LaTbH₂Cl₂F₂ (P6₃/mmc, #194)
functional: ML-r2SCAN+rVV10
zero point energy: 76 meV/atom